At the ML-r2SCAN meta-GGA level, Ho9 Na1 O26 Si6 (P3) shows an energy of formation of -3.56 eV/atom.